A fitted model's guesses (not calculations):

Within ML-DFT-HSE06, the N_O defect in CaSr2O3 (Immm, orthorhombic) (remark: further charges may be stable) is found to have a (0/−1) level relative to the valence band maximum of 2.4 eV.

Within ML-r2SCAN with HSE06 band edges, interstitial Al in La3MnAlS7 (P63) (remark: further charges may be stable) is found to have a (0/−1) level relative to the valence band maximum of 2.6 eV.

The N_Se defect in ZnSe (P63mc, hexagonal) was studied in ML-r2SCAN with HSE06 band edges (remark: further charges may be stable), where its (0/−1) level relative to the valence band maximum equals 0.1 eV.

Within ML-DFT-HSE06, the Se_P defect in Sr3Y2P4 (Pnnm, orthorhombic) (remark: further charges may be stable) is found to have a (0/−1) level relative to the valence band maximum of 1.6 eV.

Within ML-r2SCAN with HSE06 band edges, the V_P defect in TiP2S6 (P42/m, tetragonal) (remark: further charges may be stable) is found to have a (0/−1) level relative to the valence band maximum of 1.3 eV.

Within ML-r2SCAN+rVV10 with HSE06 band edges, the P_Te defect in CdZn3Te4 (P-43m, cubic) (remark: further charges may be stable) is found to have a (0/−1) level relative to the valence band maximum of 0.1 eV.

Within ML-DD-RSH-CAM, the O_i defect in C7H2AgI3O2 (P21/c, monoclinic) (remark: further charges may be stable) is found to have a (0/−1) level relative to the valence band maximum of 2.3 eV.

Te vacancy in Zn2Ge3Te5 (R3m) was studied in ML-DFT-HSE06 (remark: further charges may be stable), where its (0/−1) level relative to the valence band maximum equals 0.6 eV.

The Mg_Ga defect in Sr3Ga3SbSi2O14 (P321, trigonal) was studied in ML-r2SCAN with HSE06 band edges (remark: further charges may be stable), where its (0/−1) level relative to the valence band maximum equals 1.7 eV.

Within ML-DFT-HSE06, the C_O defect in BTaO4 (P2/c, monoclinic) (remark: further charges may be stable) is found to have a (0/−1) level relative to the valence band maximum of 3.0 eV.

Within ML-r2SCAN with HSE06 band edges, the In_Sn defect in Mg2SnGeN4 (Pmn21, orthorhombic) (remark: further charges may be stable) is found to have a (0/−1) level relative to the valence band maximum of 0.8 eV.

Within ML-DD-RSH-CAM, the Sb_Al defect in Ba3Al2P4 (C2/c, monoclinic) (remark: further charges may be stable) is found to have a (0/−1) level relative to the valence band maximum of 1.8 eV.